Within ML-r²SCAN+rVV10, amorphous 63.6ZrO₂-13.6Al₂O₃-22.7HfO₂ (mol%) (remark: a learned potential made the glass) is found to have an energy of formation from the elements of -3.58 eV/atom.
Within ML-r²SCAN+rVV10, amorphous Al91Zr9 oxide (remark: a learned potential made the glass) is found to have an energy of formation from the elements of -3.27 eV/atom.
amorphous 57.1ZrO₂-14.3Al₂O₃-14.9MgO-13.7HfO₂ (mol%) was studied in ML-r²SCAN+rVV10 (remark: a learned potential made the glass), where its energy of formation from the elements equals -3.50 eV/atom.
Within ML-r²SCAN+rVV10, melt-quenched amorphous Si0.67Al0.33O1.18N0.44 (remark: a learned potential made the glass) is found to have an energy of formation from the elements of -2.44 eV/atom.
Within ML-r²SCAN+rVV10, a-Ge₄₁Sn₁₄Hf₄₂Se₃ (remark: a learned potential made the glass) is found to have an energy of formation from the elements of -0.35 eV/atom.
amorphous 97.4SiO₂-2.6Nb₂O₅ (mol%) was studied in ML-r²SCAN+rVV10 (remark: a learned potential made the glass), where its energy of formation from the elements equals -2.97 eV/atom.
Within ML-r²SCAN+rVV10, a-Sn₄Te₉₀S₆ (remark: a learned potential made the glass) is found to have an energy of formation from the elements of 0.10 eV/atom.
Within ML-r2SCAN, Fe₅₄Al₃₇B₉ amorphous alloy (remark: a learned potential made the glass) is found to have an energy of formation from the elements of -0.06 eV/atom.
Within ML-r²SCAN+rVV10, amorphous Sn36Pb33Se20Ga11 oxide (remark: a learned potential made the glass) is found to have an energy of formation from the elements of -1.52 eV/atom.
Within ML-r2SCAN, Mg₄₈Ta₄₆Ni₆ amorphous alloy (remark: a learned potential made the glass) is found to have an energy of formation from the elements of 0.21 eV/atom.
Within ML-r²SCAN+rVV10, a-Ge₁₈Sb₁₆Se₄₇S₁₉ (remark: a learned potential made the glass) is found to have an energy of formation from the elements of -0.20 eV/atom.
a-HfO₁.₇₄₂N₀.₁₇₂ was studied in ML-r²SCAN+rVV10 (remark: a learned potential made the glass), where its energy of formation from the elements equals -3.54 eV/atom.
Within ML-r²SCAN+rVV10, a-Sb₂₇As₃₄Te₂₉S₁₀ (remark: a learned potential made the glass) is found to have an energy of formation from the elements of 0.04 eV/atom.
a-Si₀.₇B₀.₃O₁.₃₉₂N₀.₃₀₆ was studied in ML-r²SCAN+rVV10 (remark: a learned potential made the glass), where its energy of formation from the elements equals -2.45 eV/atom.
Within ML-r²SCAN+rVV10, amorphous Ge43Se32Te25 (remark: a learned potential made the glass) is found to have an energy of formation from the elements of -0.05 eV/atom.
a-As₃₂Te₅₈Se₁₀ was studied in ML-r²SCAN+rVV10 (remark: a learned potential made the glass), where its energy of formation from the elements equals 0.10 eV/atom.
amorphous Te69Nb16Si15 oxide was studied in ML-r²SCAN+rVV10 (remark: a learned potential made the glass), where its energy of formation from the elements equals -1.66 eV/atom.
Within ML-r²SCAN+rVV10, a-C₅₆Ti₄₄ (mass density 2.352 g cm⁻³) (remark: a learned potential made the glass) is found to have an energy of formation from the elements of -0.32 eV/atom.
Within ML-r²SCAN+rVV10, amorphous 62.6BaO-25.3MgO-11.1SiO₂-1B₂O₃ (mol%) (remark: a learned potential made the glass) is found to have an energy of formation from the elements of -2.98 eV/atom.
a-Hf₀.₄₇Al₀.₃Y₀.₁₆Sc₀.₀₇O₀.₉₂₂N₀.₅₄₂ was studied in ML-r²SCAN+rVV10 (remark: a learned potential made the glass), where its energy of formation from the elements equals -2.84 eV/atom.
a-Ge₆₅Sb₈S₂₇ was studied in ML-r²SCAN+rVV10 (remark: a learned potential made the glass), where its energy of formation from the elements equals 0.01 eV/atom.
amorphous Hf43Al33Mo24 oxide was studied in ML-r²SCAN+rVV10 (remark: a learned potential made the glass), where its energy of formation from the elements equals -3.17 eV/atom.
Fe₄₄W₃₂P₂₄ amorphous alloy was studied in ML-r2SCAN (remark: a learned potential made the glass), where its energy of formation from the elements equals 0.01 eV/atom.
amorphous As44S36Te20 was studied in ML-r²SCAN+rVV10 (remark: a learned potential made the glass), where its energy of formation from the elements equals 0.01 eV/atom.